# Properties predicted by machine learning for materials that may not exist (not simulated directly)

Formula  Symmetry  Functional  ε_s
Zn4MnSe5  Cm  ML-r2SCAN and r2SCAN+rVV10  9
Er(ClO4)3  P6_3/m  ML-DFT-r2SCAN  6.3